Predictions of a model fitted to DFT for possibly hypothetical materials:

We ran ML-r2SCAN with HSE06's shift on amorphous Te-doped HfO2 (6 cation % Te) (remark: a learned potential made the glass; this method failed a lab check) and found that its estimated Tauc gap is 4.8 eV.
When Au1 In2 Pd5 [P321, no. 150] is calculated with ML-r2SCAN, the plasma frequency is 4.9 eV.
When a Ta3Au contact to GaN(000-1) is calculated with ML-r2SCAN, the interface energy is 0.7 J/m².
We ran ML-r2SCAN+rVV10 on a (111)-oriented Br6 Ca1 Ta1 surface [P1, no. 1] and found that its surface energy is 0.2 J/m².
When V3Sn on ZnO(000-1) is calculated with ML-r2SCAN with HSE06 band edges (remark: this method failed a lab check), the electron barrier is 0.1 eV.
We ran ML-r2SCAN+rVV10 on a single Te ↔ Zr site swap in As1 S5 Sb1 Te5 Zr8 [P4/mmm, no. 123] (charge: 0) and found that its energy to exchange two nearby atoms is 4.8 eV.
We ran ML-r2SCAN+rVV10 on C10H22Cl2N2O4 [I4/mmm, no. 139] and found that its bulk modulus is 17 GPa.
When Ba2 F2 Fe2 O1 S2 [I4/mmm, no. 139] (at 300 kelvin) is calculated with ML-r2SCAN, the isotopically pure lattice thermal conductivity is 3 W/(m K).